Machine-learning estimates, not calculations

AlN (aluminum nitride), Al-site Sn adjacent to Al-site La by estimated DFT-HSE06 (remark: shallow levels aren't counted) -> (+2/+1) defect level above the top of the valence band 0.14 eV
baddeleyite-type hafnium dioxide, Hf-site Lu adjacent to Hf-site B by ML-predicted DFT-HSE06 (remark: shallow levels aren't counted) -> (0/-2) defect level above the top of the valence band 1.36 eV
HfSiO4 (hafnium orthosilicate) (space group I4_1/amd, tetragonal), Si-site P adjacent to Hf-site Mg by ML-predicted DFT-HSE06 (remark: shallow levels aren't counted) -> (+1/-1) defect level above the top of the valence band 0.69 eV
rhombohedral lanthanum aluminum oxide, Al-site Mo adjacent to La-site Ag by ML-predicted DFT-HSE06 (remark: shallow levels aren't counted) -> acceptor ionization energy (0/-1) 3.26 eV